About these data: all values are estimated by a machine-learned model of the named method and are neither calculated nor measured. Some random noise has been added.

For reference, the ML-r2SCAN bulk-to-interface transfer energy (dopant energy at the best interface site minus that in the semiconductor) for the Cl_i defect sitting between the CaGe film and the Si(110) surface (remark: an idealized interface) is -5.3 eV.
ML-HSE06 | a pair of adjacent defects in SrTiO3 comprising the Cd-on-Sr substitution and interstitial Na | pairing energy (isolated neutral defects minus neutral pair, positive if bound) | 2.0 eV
Within the ML-HSE06 approximation, the association energy (energy released on pairing, with all species neutral) for a complex of one As atom in place of a host Ge atom and the Cl interstitial at nearest-neighbour separation in quartz-type GeO2 takes the value about 4.2 eV.
Checked the ML-r2SCAN+rVV10 relaxed adhesion energy (work per area to split the interface, minimized over which surface keeps the impurity) for Ni(111) on Pt-ended delafossite-type PtCoO2(0001) with 2.1 atoms of S per square nanometre trapped beneath the film (remark: this method has passed no lab check, and failed one on pairs that react) and got 4.3 J/m2.
The short answer is that the ML-r2SCAN+rVV10 relaxed work of separation for β-gallia-type Ga2O3(100) covered first with 7.6e14 atoms/cm² of S and then with Pt(111) (remark: this method failed a lab check: a work of adhesion's change between two substrates) is 0.5 J/m².
For the interfacial work of separation for Ti-ended Ti2AlN(0001) (211 MAX structure) covered first with Cl at a dose of 7.8e14 cm^-2 and then with K(110) (remark: not checked against measurements), the ML-r2SCAN value is 0.34 J/m2.
Our ML-r2SCAN estimate of the relaxed interfacial work of separation for Ba(110) deposited over 2.8 atoms/nm² of Zr on MoC(10-10) (tungsten carbide structure) (remark: not checked against measurements) is about 1.8 J/m2.
Note that the ML-r2SCAN segregation energy (best interface site versus semiconductor bulk, negative values favour pile-up) for interstitial B placed at the amorphous TiZrO4-on-Ge(001) interface (remark: an idealized interface; a learned potential made the glass) is -2.84 eV.
